ML-r2SCAN meta-GGA gives Ba2MgNi3Ge4 (space group P-4m2) a highest plasma frequency of 4.48 eV.
ML-r2SCAN meta-GGA gives Fe2B3S (space group Pm) a highest plasma frequency of 2.04 eV.